Machine-learning estimates, not calculations

GeO2 (space group P42/mnm), diffusing Sr interstitials [+2], rutile | ML-estimated r2SCAN | diffusion barrier: 0.8 eV
zinc-blende GaP, Mg on Ga's site next to Zr on Ga's site | surrogate HSE06 | binding energy when E_F lies at mid-gap: 0.42 eV
cubic GaAs, Mg substituting for Ga in the first coordination shell of Li occupying one Ga site | estimated HSE06 | charge-conserving binding energy for Li_Ga(-2) + Mg_Ga(-1) → Li_Ga–Mg_Ga(-3): -0.61 eV
zircon, ZrSiO4, Si on O's site next to a vacancy of Zr | estimated HSE06 (remark: shallow levels aren't counted) | ε(0/-2) − E_V: 3.38 eV
ferroelectric orthorhombic HfO2, Sc_Hf-Si_Hf complex | estimated HSE06 | fixed-charge binding energy for Sc_Hf(-1) + Si_Hf(+1) → Sc_Hf–Si_Hf(0): 0.35 eV
bulk 2H-MoS2, substitutional Sn on the Mo site and the Be_Mo substitutional defect side by side | estimated HSE06 (remark: shallow levels aren't counted) | transition level above valence band (0/-1): 0 eV
α-quartz SiO2, nearest-neighbour configuration of interstitial Li and interstitial Fe | ML-estimated HSE06 (remark: shallow levels aren't counted) | transition level above valence band (+2/+1): 3.08 eV
wurtzite ZnO, Cl on O's site next to Si on O's site | ML-predicted HSE06 (remark: shallow levels aren't counted) | (+3/+1) level measured from the valence band maximum: 0.55 eV